1. BaCo(SeO4)2 (P-1): ML-r2SCAN+U and HSE06 strongest infrared line 861 cm-1